Predictions of a model fitted to DFT (not calculations)

SnCdCl4 in C2/m
functional: ML-r2SCAN+rVV10
effective mass of holes: 1.28 m0

NiThSb in F-43m
functional: ML-r2SCAN+rVV10
effective mass of holes: 0.51 m0

Cu2BiPO6 in P-1
functional: ML-DFT (r2SCAN)
effective mass of holes: 6.6 m0

BF6P in P21/m
functional: ML-r2SCAN+rVV10
effective mass of holes: 5.0 m0

SnPa2Rb2Te6 in C2/m
functional: ML-r2SCAN+rVV10
effective mass of holes: 13.7 m0

Ag2ZnVSe4O16 in C2/m
functional: ML-r2SCAN+U
effective mass of holes: 9.0 m0

Si19H16BrAsO in P21
functional: ML-r2SCAN+rVV10
effective mass of holes: 2.50 m0

BaSr2CuF8 in P-1
functional: ML-DFT (r2SCAN)
effective mass of holes: 29.6 m0